According to ML-HSE06 + SOC, the GaSb/MgSeTe (Te fraction 0.75) interface grown on GaAs(110) (remark: this method failed a lab check) has a VBO (first layer relative to the second layer) of 1.57 eV.
According to ML-HSE06 + SOC, the Al₀.₁₂₅Ga₀.₈₇₅As₀.₈₁₂₅P₀.₁₈₇₅/In₀.₁₂₅Al₀.₈₇₅As₀.₆₈₇₅P₀.₃₁₂₅ interface grown on GaAs(001) (remark: this method failed a lab check) has a VBO (first layer relative to the second layer) of 0.47 eV.
According to ML-HSE06 + SOC, the Si₀.₈₄₃₇₅Ge₀.₀₆₂₅Sn₀.₀₉₃₇₅/Al₀.₇₅Ga₀.₂₅As₀.₁₂₅P₀.₈₇₅ interface grown on GaAs(110) (remark: this method failed a lab check) has a VBO (first layer relative to the second layer) of 0.78 eV.
According to ML-HSE06 + SOC, Al0.625Ga0.375N/In0.375Ga0.625N on Al0.1875Ga0.8125N(10−10) (remark: this method failed a lab check) has a VBO (first layer relative to the second layer) of -0.78 eV.
At the ML-HSE06 + SOC level, the InGaSb (In fraction 0.75)/AlAsSb (Sb fraction 0.9375) interface grown on Hg₀.₆₂₅Zn₀.₃₇₅Se(110) (remark: this method failed a lab check) shows a VBO (first layer relative to the second layer) of 0.73 eV.
According to ML-HSE06 + SOC, the ZnCdSe (Zn fraction 0.6875)/ZnCdSe (Zn fraction 0.4375) interface grown on Zn₀.₈₇₅Cd₀.₁₂₅Se(001) (remark: this method failed a lab check) has a VBO (first layer relative to the second layer) of -0.04 eV.
At the ML-HSE06 + SOC level, the AlAsSb (Sb fraction 0.4375)/MgS interface grown on InP(001) (remark: this method failed a lab check) shows a VBO (first layer relative to the second layer) of 2.40 eV.
At the ML-HSE06 + SOC level, InAs0.9375Sb0.0625/In0.125Al0.4375Ga0.4375Sb on GaSb(110) (remark: this method failed a lab check) shows a VBO (first layer relative to the second layer) of -0.43 eV.
At the ML-HSE06 + SOC level, InAs0.6875P0.3125/In0.125Al0.25Ga0.625As0.0625P0.0625Sb0.875 on InP(110) (remark: this method failed a lab check) shows a VBO (first layer relative to the second layer) of -0.69 eV.
At the ML-HSE06 + SOC level, the Al₀.₁₈₇₅Ga₀.₈₁₂₅As₀.₈₁₂₅P₀.₁₈₇₅/InAlP (In fraction 0.8125) interface grown on InAs₀.₁₈₇₅P₀.₈₁₂₅(001) (remark: this method failed a lab check) shows a VBO (first layer relative to the second layer) of 0.53 eV.
At the ML-HSE06 + SOC level, the In₀.₄₃₇₅Al₀.₃₇₅Ga₀.₁₈₇₅As₀.₉₃₇₅P₀.₀₆₂₅/CdSe interface grown on InAs(001) (remark: this method failed a lab check) shows a VBO (first layer relative to the second layer) of 0.75 eV.
According to ML-HSE06 + SOC, the Si/SiGe (Ge fraction 0.84375) interface grown on Si(001) (remark: this method failed a lab check) has a VBO (first layer relative to the second layer) of -0.88 eV.
At the ML-HSE06 + SOC level, the InAlN (In fraction 0.0625)/MgZnO (Mg fraction 0.3125) interface grown on ZnO(10−10) (remark: this method failed a lab check) shows a VBO (first layer relative to the second layer) of -0.22 eV.
According to ML-HSE06 + SOC, the ZnCdSe (Zn fraction 0.625)/InAlSb (In fraction 0.0625) interface grown on InP(110) (remark: this method failed a lab check) has a VBO (first layer relative to the second layer) of -1.54 eV.
At the ML-HSE06 + SOC level, the In₀.₂₅Ga₀.₇₅As₀.₆₂₅Sb₀.₃₇₅/In₀.₆₈₇₅Ga₀.₃₁₂₅As₀.₅P₀.₅ interface grown on GaSb(001) (remark: this method failed a lab check) shows a VBO (first layer relative to the second layer) of 0.38 eV.
At the ML-HSE06 + SOC level, the InGaAs (In fraction 0.375)/AlAs interface grown on Ge(110) (remark: this method failed a lab check) shows a VBO (first layer relative to the second layer) of 0.77 eV.
At the ML-HSE06 + SOC level, GaAs/In0.5Ga0.5As on Zn0.9375Mg0.0625Te(110) (remark: this method failed a lab check) shows a VBO (first layer relative to the second layer) of 0.13 eV.
According to ML-HSE06 + SOC, the Al₀.₉₃₇₅Ga₀.₀₆₂₅As₀.₈₇₅P₀.₁₂₅/AlGaAs (Al fraction 0.375) interface grown on InP(001) (remark: this method failed a lab check) has a VBO (first layer relative to the second layer) of -0.35 eV.
At the ML-HSE06 + SOC level, the InGaP (In fraction 0.625)/AlGaAs (Al fraction 0.8125) interface grown on AlAs₀.₆₂₅Sb₀.₃₇₅(001) (remark: this method failed a lab check) shows a VBO (first layer relative to the second layer) of -0.02 eV.
According to ML-HSE06 + SOC, Al0.25Ga0.75As0.375P0.625/Zn0.5Mg0.5Te on In0.375Al0.625As(001) (remark: this method failed a lab check) has a VBO (first layer relative to the second layer) of 0.00 eV.
At the ML-HSE06 + SOC level, the GaP/AlGaAs (Al fraction 0.3125) interface grown on GaAs(001) (remark: this method failed a lab check) shows a VBO (first layer relative to the second layer) of -0.10 eV.
According to ML-HSE06 + SOC, the InAlP (In fraction 0.125)/AlGaAs (Al fraction 0.3125) interface grown on GaAs₀.₆₂₅P₀.₃₇₅(110) (remark: this method failed a lab check) has a VBO (first layer relative to the second layer) of -0.89 eV.
At the ML-HSE06 + SOC level, ZnSe/Zn0.1875Mg0.8125Se on InP(001) (remark: this method failed a lab check) shows a VBO (first layer relative to the second layer) of 0.83 eV.
At the ML-HSE06 + SOC level, the In₀.₅Al₀.₁₂₅Ga₀.₃₇₅As/InAs interface grown on In₀.₉₃₇₅Ga₀.₀₆₂₅As(110) (remark: this method failed a lab check) shows a VBO (first layer relative to the second layer) of 0.02 eV.
According to ML-HSE06 + SOC, the ZnMgSe (Zn fraction 0.75)/SiGe (Ge fraction 0.96875) interface grown on GaAs(001) (remark: this method failed a lab check) has a VBO (first layer relative to the second layer) of -1.69 eV.
At the ML-HSE06 + SOC level, the InAlSb (In fraction 0.1875)/HgMgSe (Hg fraction 0.3125) interface grown on Al₀.₆₈₇₅Ga₀.₃₁₂₅Sb(001) (remark: this method failed a lab check) shows a VBO (first layer relative to the second layer) of 1.34 eV.
According to ML-HSE06 + SOC, the GaN/InGaN (In fraction 0.1875) interface grown on Al₀.₄₃₇₅Ga₀.₅₆₂₅N(0001) (remark: this method failed a lab check) has a VBO (first layer relative to the second layer) of -0.25 eV.
At the ML-HSE06 + SOC level, the AlAsSb (Sb fraction 0.5625)/InAsSb (Sb fraction 0.0625) interface grown on In₀.₈₁₂₅Al₀.₁₈₇₅As(001) (remark: this method failed a lab check) shows a VBO (first layer relative to the second layer) of -0.14 eV.
According to ML-HSE06 + SOC, the InAlAs (In fraction 0.75)/Al₀.₆₈₇₅Ga₀.₃₁₂₅As₀.₃₇₅Sb₀.₆₂₅ interface grown on InP(110) (remark: this method failed a lab check) has a VBO (first layer relative to the second layer) of -0.31 eV.
According to ML-HSE06 + SOC, AlP/In0.125Ga0.875P0.875Sb0.125 on Al0.875Ga0.125P(001) (remark: this method failed a lab check) has a VBO (first layer relative to the second layer) of -1.12 eV.
At the ML-HSE06 + SOC level, GaAs/Si0.625Ge0.375 on GaAs(001) (remark: this method failed a lab check) shows a VBO (first layer relative to the second layer) of -0.13 eV.
According to ML-HSE06 + SOC, the In₀.₁₂₅Al₀.₆₈₇₅Ga₀.₁₈₇₅N/GaN interface grown on ZnO(0001) (remark: this method failed a lab check) has a VBO (first layer relative to the second layer) of -0.33 eV.